Predictions of a model fitted to DFT for possibly hypothetical materials (not simulated directly)

the AgSbP$_{2}$Se$_{6}$ bilayer was studied in ML-r2SCAN+rVV10 (remark: this method failed a lab check), where its work of separation W$_{sep}$ equals 0.270 J m-2.
Within ML-r2SCANh, Mg$_{3}$BaSi$_{10}$P$_{2}$S$_{10}$ in Cmcm is found to have a predicted VBM–CBM gap of 1.94 eV.
Within ML-RPBE, the (001) face of V-Tc-Mo compound VTc$_{4}$Mo$_{4}$ in Fmmm is found to have an adsorption energy of atomic hydrogen at the GGA-RPBE level of -0.65 eV.
Within ML-r2SCAN with HSE06 band edges, La5Si3 on ZnSe(110) (remark: this method failed a lab check) is found to have a barrier height Φ$_{Bn}$ of 0.37 eV.